Surrogate-model predictions

formula  theory  remark  result
Fm-3m Rh(111) on Pnma BaCu2S2(001)  estimated r2SCAN+rVV10  this method failed a lab check: work of separation  ideal work of separation (W$_{sep}$) 2.7 J m-2
I4/mmm Pt2Si(112) on Fm-3m Cu(110)  estimated r2SCAN+rVV10  -  ideal work of separation (W$_{sep}$) 2.9 J m-2
Ti(10$\bar{1}$0) [P6$_{3}$/mmc] grown on Cr$_{3}$C$_{2}$(101) [Pnma]  estimated r2SCAN+rVV10  -  ideal work of separation (W$_{sep}$) 5.8 J m-2
P63/mmc Ti3Al(0001) on Pm-3m FeRh(110)  estimated r2SCAN+rVV10  -  ideal work of separation (W$_{sep}$) 4.2 J m-2
Cu(111) [Fm$\bar{3}$m] grown on InTe(100) [Fm$\bar{3}$m]  estimated r2SCAN+rVV10  -  ideal work of separation (W$_{sep}$) 1.5 J m-2
SrTiO$_{3}$(110) [Pm$\bar{3}$m] grown on AgCuS(010) [Cmcm]  estimated r2SCAN+rVV10  -  ideal work of separation (W$_{sep}$) 0.6 J m-2
NbTe$_{4}$(110) [P4/mcc] grown on Ti$_{2}$InN(10$\bar{1}$0) [P6$_{3}$/mmc]  estimated r2SCAN+rVV10  -  ideal work of separation (W$_{sep}$) 1 J m-2
Zn$_{2}$V$_{2}$O$_{7}$(021) [C2/m] grown on Gd$_{2}$O$_{3}$(110) [Ia$\bar{3}$]  estimated r2SCAN+rVV10  -  ideal work of separation (W$_{sep}$) 1.6 J m-2
ScPO$_{4}$(100) [I4$_{1}$/amd] grown on WSe$_{2}$(0001) [P6$_{3}$/mmc]  estimated r2SCAN+rVV10  -  ideal work of separation (W$_{sep}$) 0.3 J m-2
Rh(110) [Fm$\bar{3}$m] grown on ZrN(100) [Fm$\bar{3}$m]  estimated r2SCAN+rVV10  -  ideal work of separation (W$_{sep}$) 3.5 J m-2
Pd$_{2}$Si(11$\bar{2}$1) [P$\bar{6}$2m] grown on YbPd(111) [Pm$\bar{3}$m]  estimated r2SCAN+rVV10  -  ideal work of separation (W$_{sep}$) 2.8 J m-2
CoSi(110) [P2$_{1}$3] grown on Cs$_{2}$SnCl$_{6}$(100) [Fm$\bar{3}$m]  estimated r2SCAN+rVV10  this method failed a lab check: work of separation  ideal work of separation (W$_{sep}$) 0.2 J m-2
Pmmn TaNi3(010) on R-3m RbHoS2(0001)  estimated r2SCAN+rVV10  this method failed a lab check: work of separation  ideal work of separation (W$_{sep}$) 0.5 J m-2
P42/mnm MoO2(101) on R-3m PdCoO2(01-15)  estimated r2SCAN+rVV10  -  ideal work of separation (W$_{sep}$) 2 J m-2
Ni$_{3}$S$_{2}$(10$\bar{1}$1) [R32] grown on HfW$_{2}$(100) [Fd$\bar{3}$m]  estimated r2SCAN+rVV10  -  ideal work of separation (W$_{sep}$) 3.7 J m-2
Hf$_{5}$Al$_{3}$N(10$\bar{1}$0) [P6$_{3}$/mcm] grown on BiInO$_{3}$(100) [Pna2$_{1}$]  estimated r2SCAN+rVV10  this method failed a lab check: work of separation  ideal work of separation (W$_{sep}$) 3.3 J m-2
P-3m1 Ni2In3(10-10) on Fd-3m LuRh2(110)  estimated r2SCAN+rVV10  -  ideal work of separation (W$_{sep}$) 3.2 J m-2
Fm-3m Ca(100) on Fm-3m Pt(110)  estimated r2SCAN+rVV10  -  ideal work of separation (W$_{sep}$) 4.2 J m-2
P-3m1 Nd2O3(0001) on R-3 MgPSe3(0001)  estimated r2SCAN+rVV10  -  ideal work of separation (W$_{sep}$) 0.4 J m-2
Ir(001) on TiSi2(010) (C49 structure)  estimated r2SCAN+rVV10  this method has passed no lab check, and failed one on pairs that react  separation work 5.2 J m-2
Nb$_{2}$C(100) [Pnma] grown on Co$_{2}$Al$_{9}$(011) [P2$_{1}$/c]  estimated r2SCAN+rVV10  -  ideal work of separation (W$_{sep}$) 4.1 J m-2
ZrTe$_{2}$(0001) [P$\bar{3}$m1] grown on Y$_{2}$BiO$_{2}$(101) [I4/mmm]  estimated r2SCAN+rVV10  -  ideal work of separation (W$_{sep}$) 0.8 J m-2
I4/mcm TiSb2(110) on I4/mmm SnF4(001)  estimated r2SCAN+rVV10  this method failed a lab check: work of separation  ideal work of separation (W$_{sep}$) 1.3 J m-2
P-3m1 Ni2In3(10-10) on Im-3m Nb(110)  estimated r2SCAN+rVV10  -  ideal work of separation (W$_{sep}$) 3.3 J m-2
Cmcm YSi(010) on I4/m Hf5Te4(110)  estimated r2SCAN+rVV10  -  ideal work of separation (W$_{sep}$) 1.2 J m-2
Ni(111) on Y2SiO5(001) (X2 oxyorthosilicate structure)  estimated r2SCAN+rVV10  this method failed a lab check: a work of adhesion's change between two substrates  separation work 1.2 J m-2
Al(111) [Fm$\bar{3}$m] grown on LaCu$_{2}$(10$\bar{1}$1) [P6/mmm]  estimated r2SCAN+rVV10  -  ideal work of separation (W$_{sep}$) 2.2 J m-2
Fe$_{3}$Al(100) [Fm$\bar{3}$m] grown on TbMg(100) [Pm$\bar{3}$m]  estimated r2SCAN+rVV10  -  ideal work of separation (W$_{sep}$) 3.1 J m-2
ZrSi$_{2}$(010) [Cmcm] grown on Co$_{2}$AlSi$_{2}$(01$\bar{1}$1) [P$\bar{3}$m1]  estimated r2SCAN+rVV10  -  ideal work of separation (W$_{sep}$) 3.2 J m-2
Tl(0001) on TeO2(101) (paratellurite structure)  estimated r2SCAN+rVV10  this method failed a lab check: a work of adhesion's change between two substrates  separation work 0.4 J m-2
P-3m1 Nd2O2Se(01-11) on I41/a CaZnF4(101)  estimated r2SCAN+rVV10  -  ideal work of separation (W$_{sep}$) 1.2 J m-2
Sr$_{2}$GeSe$_{4}$(010) [Ama2] grown on InTaO$_{4}$(110) [P2/c]  estimated r2SCAN+rVV10  -  ideal work of separation (W$_{sep}$) 1 J m-2